{"formula": "amorphous La₀.₇₃Al₀.₂₅Si₀.₀₂O₁.₅₁", "xc": "ML-r2SCAN", "remark": "a learned potential made the glass", "low-frequency dielectric constant": 22}
{"formula": "amorphous Ge58Si11Te31", "xc": "ML-r2SCAN", "remark": "a learned potential made the glass", "low-frequency dielectric constant": 23}
{"formula": "amorphous hafnium lanthanum oxynitride (Hf₀.₆₉La₀.₃₁O₁.₄₅₉N₀.₂₅₇)", "xc": "ML-r2SCAN", "remark": "a learned potential made the glass", "low-frequency dielectric constant": 22}
{"formula": "amorphous Sn₀.₄₄Al₀.₂₉Zn₀.₂₇O₁.₅₉", "xc": "ML-r2SCAN", "remark": "a learned potential made the glass", "low-frequency dielectric constant": 13}
{"formula": "amorphous Hf83La11Al6 oxynitride with 17% N", "xc": "ML-r2SCAN", "remark": "a learned potential made the glass", "low-frequency dielectric constant": 21}
{"formula": "amorphous silicon-carbon-nitrogen-hydrogen (33 at.% Si, 42 at.% C, 8 at.% N and 17 at.% H, 2.309 g/cc)", "xc": "ML-r2SCAN", "remark": "a learned potential made the glass", "low-frequency dielectric constant": 9}
{"formula": "amorphous Zr₀.₆₃Si₀.₂₇Ti₀.₁Ox", "xc": "ML-r2SCAN", "remark": "a learned potential made the glass", "low-frequency dielectric constant": 16}
{"formula": "amorphous Zn₀.₅₄Ga₀.₂₉Sn₀.₁₇O₁.₃₂", "xc": "ML-r2SCAN", "remark": "a learned potential made the glass", "low-frequency dielectric constant": 13}